Estimates for ideal, clean interfaces

Task: estimate the surrogate r2SCAN+rVV10 result for Pm-3m SrTiO3(100) on Fm-3m Li3Sb(110).
Answer: interfacial work of separation 1.4 J/m²